Machine-learning estimates, not calculations

4H-carborundum, pair made of a carbon antisite on the silicon site and interstitial nickel
functional: surrogate HSE06
remark: shallow levels aren't counted
(2+/+) double donor level above the valence band: 0.1 eV